ML-r2SCAN, quasi-harmonic to first order gives ZrTi2Sn3O9 (space group Cc) a mean linear thermal expansion at 300 K by r2SCAN of 6.7 10⁻⁶/K.
ML-r2SCAN+rVV10 gives RbAs4O6At (space group P6/mmm) a mean electron effective mass of 0.44 m_e.
ML-r2SCAN+rVV10 predicts that BL TaCoTe4 (remark: this method failed a lab check) has a work of separation of 0.357 J/m².
an ML model of a dielectric-dependent hybrid with spin–orbit coupling gives BiAlxLu1−xO3 (x = 0.75)/KTaxSb1−xO3 (x = 0.75), strained to SrTiO3 (001) (remark: this method failed a lab check) a hole barrier from the first layer into the second of 0.89 eV.
ML-HSEsol predicts that AgLaP4O12 (space group P2_1/c) has an estimated band gap of 5.81 eV.
an ML model of a dielectric-dependent hybrid with spin–orbit coupling gives strontium hafnate/potassium niobate, strained to YInO3 (001) (remark: this method failed a lab check) an electron barrier from the first layer into the second of -3.00 eV.
ML-r²SCAN predicts that the (130) surface of HgSr4Te5 (space group I-4) has a surface energy of 0.33 J/m2.
an ML model of the study of adsorption in HSE06 (starting from r2SCAN's structures) gives a (001)-oriented surface of TePd2In3 (space group Cmcm) an adsorption energy of CH3 by HSE06 of 1.00 eV.
ML-r2SCAN+rVV10 gives palladium(111) deposited on molybdenum disilicide (001) (molybdenum disilicide type) (remark: this method failed a lab check) a work of separation of 4.58 J/m².
an ML model of a learned potential gives a-Ga28Se25Si13Te34 a density of 4.47 g/cm³.
ML-r²SCAN predicts that Ru2IrMn (space group P4/mmm) has a formation energy of -0.11 eV/atom.
ML-r2SCAN+rVV10 gives a (30-1)-oriented surface of Pd33Cu2CaSe7 (space group C2) a surface energy of 1.37 J/m2.
ML-r2SCAN+rVV10 predicts that C2O3 (space group R-3) has a hole mass of 5.2 m_e.
ML-r²SCAN predicts that Ag2CaF8 (space group I422) has a hole mass of 4.2 m_e.
ML-r²SCAN predicts that a-Hf0.72Ge0.19Si0.09O2 (remark: a learned potential made the glass) has a static dielectric constant of 14.7.
ML-HSE06 gives Co4Ag3SrO12 (space group Im-3) an estimated band gap of 0.00 eV.
ML-r2SCAN+U gives MnC2O6 (space group P2_1/c) a mean electron effective mass of 2.73 m_e.
ML-r2SCAN+rVV10 gives BeK4As2 (space group R-3m) a hole mass of 4.5 m_e.
ML-r²SCAN gives the Bi_P–P_Bi double antisite in BiPO4 (space group I4_1/amd) (charge: 0) an energy to exchange two nearby atoms of 5.23 eV.
ML-r2SCAN with HSE06 band edges gives a vacant Sc site in Al2Sc4O9 (space group P2_1/c) (remark: further charges may be stable) a transition level above valence band (+1/0) of 1.28 eV.
ML-r2SCAN+rVV10 with HSE06 band edges gives monolayer ZrSe2 on TiC(100) (remark: this method failed a lab check) an electron barrier of 0.25 eV.
ML-r²SCAN predicts that Zr7I6Br8 (space group P6_3mc) has an electronic permittivity of 8.5.
ML-r2SCAN+rVV10 with HSE06 band edges gives a substitutional O impurity at the Te site in MgCu2GeTe4 (space group I-42m) (at the chemical potential limit most favorable to the defect) (remark: further charges may be stable) a formation energy with Fermi level in mid gap of 2.43 eV.
ML-r²SCAN gives Os3Se2SO15 (space group P1) a bulk modulus of 48.7 GPa.